Predictions of a model fitted to DFT:

compound	symmetry	system	method	remark	result
Rb₂HgSiS₄ (102) surface	I4̄2m	-	ML-r2SCAN	-	surface energy 0.25 J/m2
Na₃AsOS₃ (110) surface	Cmc2₁	from the bulk band edges	ML-r2SCAN	-	ionization energy 5.89 eV
NiNb3(PO4)6	P1	-	ML-r2SCAN+U	-	hole mass 8.7 m_e
titanium disulfide (0001)/Pb₂OClF(001) interface	-	-	ML-r2SCAN+rVV10 with HSE06 band edges	-	valence offset (film less substrate) 0.84 eV
molybdenum phosphide (0001) on top of BiGaO₃(010)	-	-	ML-r2SCAN+rVV10 with HSE06 band edges	this method failed a lab check	electron barrier 0.60 eV
Fe₃Ge (iron germanide)	P6₃/mmc	(112̄2)-oriented surface	an ML model of the study of adsorption in HSE06 (starting from r2SCAN's structures)	-	adsorption energy of S by HSE06 -1.98 eV
LaY7O12	C2/c	(110) surface, from the bulk band edges	ML-HSE06	-	ionization energy 5.73 eV
amorphous As–Sb–Se (23 at.% As, 38 at.% Sb and 39 at.% Se)	-	-	an ML model of a learned potential	-	density 5.24 g/cm³
monolayer HfSe2 on MoSi2(110)	-	-	ML-r2SCAN+rVV10 with HSE06 band edges	this method failed a lab check	electron barrier 0.22 eV
TiWB₂ (titanium tungsten boride)	P6₃/mmc	(0001)-oriented surface	ML-r2SCAN	-	surface energy 3.57 J/m2
Te₂SO₇	Pmn2₁	substitutional Fe impurity at the Te site	ML-r2SCAN+rVV10 with HSE06 band edges	further charges may be stable	transition level above valence band (0/-1) 1.17 eV
CuTi₂O₅ (copper titanium oxide)	Cmcm	-	ML-r2SCAN+U	without LO-TO splitting	highest zone-center phonon frequency 819 cm-1